Q: What does ML-r²SCAN shifted to the HSE06 gap give for Ag₃Bi₂IrS₆ (space group Pca2₁)?
A: The static refractive index n(0) is 3.44.

Q: What does ML-r²SCAN+rVV10 give for a TaSb₂(101̄)/Re(0001) junction?
A: The shortest interfacial contact distance is 2.63 angstrom.

Q: What does ML-r²SCAN shifted to the HSE06 gap give for Rb₅Mo₄AsO₁₆ (space group P1̄)?
A: The static refractive index n(0) is 1.84.

Task: estimate the ML-r²SCAN+U result for Mg₂GaTaO₆ (space group R3) (temperature: 300 K).
Answer: thermal diffusivity due to phonons 2.37 mm²/s

Q: What does ML-DFT-r2SCAN give for Mn₃Pd₄Zn (space group R3̄m)?
A: The energy of the lowest non-ferromagnetic order relative to the ferromagnetic state is -76 meV per magnetic atom.

Task: estimate the ML-r²SCAN with spin–orbit coupling result for K₂Zr(OH)₆ (space group P3̄).
Answer: spin-splitting coefficient αCB 0.0000 eV Å

Q: What does ML-DFT-r2SCAN give for NbCr₃Co₃Sn₃Ir₁₈ (space group Cmcm)?
A: The product of resistivity and electron mean free path along the least favourable axis is 36.8 ×10⁻¹⁶ Ω m².

Q: What does ML-DFT-r2SCAN give for Y₅Ni₆As₅Se₄N₅ (space group P6̄m2)?
A: The ε2 at 633 nm is 11.0.

Q: What does ML-DFT-r2SCAN give for BeSc₂TiO₆ (space group Pmc2₁)?
A: The piezoelectric voltage constant g33 maximized over crystal orientation is 36 mV m/N.

Q: What does ML-DFT-r2SCAN give for TiPd₇Si₂ (space group I4/mmm)?
A: The interband ε2 at 1.25 eV is 28.3.

Q: What does ML-r²SCAN+rVV10 give for BaRhSb (space group C2/m)?
A: The Poisson's ratio (μ) is 0.306.

Task: estimate the ML-r²SCAN+rVV10 result for Ca3Ge4 (space group I41/amd).
Answer: universal elastic anisotropy index 0.224

Task: estimate the ML-r²SCANh result for Mg₂Al₂O₅ (space group P2₁/m).
Answer: bandgap calculated with spin–orbit coupling (SOC) 6.24 eV

Task: estimate the ML-DFT-r2SCAN result for YPd2Si2 (space group I4/mmm).
Answer: reflectivity for light of wavelength 550 nm 51.1 %

Q: What does ML-r²SCAN+U give for NaNi₂Al₂SbSn₂O₁₂ (space group C2)?
A: The highest magnetic moment on any atom is 1.70 μ_B.

Task: estimate the ML-DFT-r2SCAN result for LaPd2In3 (space group Imm2).
Answer: real part of the dielectric constant at a wavelength of 633 nm -4.9